{"compound": "K0.5Ag0.5TaO3/BaGeO3 on PbZr0.75Ti0.25O3(001)", "method": "an ML model of a dielectric-dependent hybrid with spin–orbit coupling", "remark": "this method failed a lab check", "valence band discontinuity ΔEv (positive if higher in K0.5Ag0.5TaO3) [eV]": -0.05}
{"compound": "Sr2GaS3", "space_group": "C2/m", "system": "T = 300 K", "method": "ML-r2SCAN+rVV10", "lattice thermal conductivity without isotope scattering [W/mK]": 2.27}
{"compound": "Gd2CdTe4", "space_group": "Fd-3m", "method": "ML-DFT (r2SCAN)", "G-modulus [GPa]": 14.0}
{"compound": "lithium in aluminum at 450 K", "method": "ML-DFT (r2SCAN)", "ΔG_seg at grain boundaries [eV]": -0.23}
{"compound": "LaVSe4", "space_group": "Pnc2", "method": "ML-r2SCAN+U", "effective mass (holes) [m_0]": 0.88}
{"compound": "junction between In0.25Ga0.75As0.625Sb0.375 and In0.5Al0.5As0.5Sb0.5 grown on InP(001)", "method": "ML-HSE06 with spin–orbit coupling", "remark": "this method failed a lab check", "conduction band discontinuity ΔEc (positive if higher in In0.5Al0.5As0.5Sb0.5) [eV]": 0.52}
{"compound": "O-doped hcp-Co at 900 K", "method": "ML-DFT (r2SCAN)", "ΔG_seg at grain boundaries [eV]": -0.84}
{"compound": "Ba2HfSnO6", "space_group": "P4/mmm", "system": "barium-on-hafnium antisite, in the growth limit that most favours this defect", "method": "ML-r2SCAN+rVV10 with HSE06 band edges", "remark": "further charges may be stable", "formation energy with the Fermi level at midgap [eV]": 4.17}